Learned estimates of DFT results for real and hypothetical materials (not simulated directly)

With ML-r²SCAN, we obtain for Ag2Au8Sb (P4/mmm) a plasmonic quality −ε1/ε2 at 633 nm of 1.9. Calculations on CaAuGa (Imm2) with ML-r²SCAN yield a sunlight absorbed by an opaque piece of 41 %. Calculations on the AlP1−xSbx (x = 0.5625)/GaAs1−xSbx (x = 0.5625) heterojunction on InP(001) with ML-HSE06 with spin–orbit coupling yield an estimated first layer's gap of 1.4 eV. Calculations on Au6PdZn2 (R-3m) with ML-r²SCAN yield a cohesive energy of 3.2 eV/atom. With ML-HSE06, we obtain for caesium auride (CsAu) (P2_13) an electronic polarisability of 12 Å³ per formula unit. With ML-r²SCAN, we obtain for Ti2PoO6 (Pnma) an electronic polarisability of 16 Å³ per formula unit. Calculations on Ba6RhAs2I3 (C2/m) with ML-r²SCAN+rVV10 shifted to the HSE06 gap yield a Abbe number of 4.8. With ML-r²SCAN, we obtain for Be2HfO4 (Pnma) a volume of 9.0 Å³ per atom.